Machine-learning estimates, not calculations

## diamond cubic Si [Fd-3m], nearest-neighbor pair of a Fe interstitial and a Cu_i interstitial
surrogate HSE06 results
binding energy associated with Cu_i(+1) + Fe_i(0) → Cu_i–Fe_i(+1): 0.31 eV